compound & space group & case & method & work function [eV] \\
\hline
LaThGeC2 & I4/mcm & (100) surface & ML-r²SCAN & 2.84 \\
Al$_{12}$Mo & Im$\bar{3}$, no. 204 & (301) surface & ML-r²SCAN & 4.16 \\